Q: What does ML-r2SCAN and r2SCAN+rVV10 give for TlLaS2 in R-3m?
A: The ionic contribution to the dielectric constant is 15.8.

Q: What does ML-r2SCAN meta-GGA give for Ni3ZrS3 in R-3?
A: The ρ0 × λ is 38.5 ×10⁻¹⁶ Ω m².

Q: What does ML-r2SCAN meta-GGA give for CaLaIrNi in Amm2?
A: The 33 component of the elastic stiffness tensor in Voigt notation is 91 GPa.

Task: estimate the ML-r2SCAN meta-GGA result for Sc3Ta3InGa3Ag6O21 in P1.
Answer: ionic contribution to the dielectric constant 20.7

Task: estimate the ML-r2SCAN meta-GGA result for Sc4TaCo3C3N4 in I4/m.
Answer: real part of the dielectric function at 633 nm 6.3

Q: What does ML-r2SCAN+rVV10 give for ordered K0.25Rb0.75Br in P4/mmm?
A: The largest phonon band gap is 1 cm⁻¹.

Task: estimate the ML-r2SCAN+U shifted to the HSE06 gap result for Mn3SeO8 in Cmc21.
Answer: E_onset (direct absorption, α = 10/μm) 3.25 eV

Q: What does ML-r2SCAN meta-GGA give for Au4Rh2Ga in C2/m?
A: The imaginary part of the interband dielectric function at 1 eV is 40.8.